Ag2Pd(SeO4)2 (P-1, #2) was studied in ML-HSE06 hybrid DFT, where its ε_∞ equals 3.49.
LiLaTiGeO6 (Cm, #8) was studied in ML-r2SCAN meta-GGA, where its ε_∞ equals 4.75.
Within ML-r2SCAN+rVV10 and PBEsol+U, BaCd4Se2S3 (P-4m2) is found to have an ε_∞ of 6.45.
Hg(HF2)2 (Fddd) was studied in ML-HSE06 hybrid DFT, where its ε_∞ equals 2.36.
Within ML-HSEsol, BaSnHf2S6 (barium tin hafnium sulfide) (Pmn2_1, #31) is found to have an ε_∞ of 7.91.
Tl2W2O7 (P21/c) was studied in ML-HSE06 hybrid DFT, where its ε_∞ equals 4.88.
Ba2YCoO5 (barium yttrium cobalt oxide) (P2_1/c, #14) was studied in ML-r2SCAN+U and HSE06, where its ε_∞ equals 3.97.
Within ML-HSE06 hybrid DFT, Ba2AcRuO6 (P63) is found to have an ε_∞ of 4.53.
Within ML-HSE06 hybrid DFT, YCrWS6 (yttrium chromium tungsten sulfide) (Pna2_1, #33) is found to have an ε_∞ of 8.8.
GeAs2 (germanium diarsenide) (Pbam, #55) was studied in ML-r2SCAN and r2SCAN+rVV10, where its ε_∞ equals 12.3.
Y2F2(CN2) (P-3m1, #164) was studied in ML-HSE06 hybrid DFT, where its ε_∞ equals 3.31.
InScP2O6 (P312, #149) was studied in ML-r2SCAN meta-GGA, where its high-frequency dielectric constant ε_∞ (r2SCAN) equals 3.40.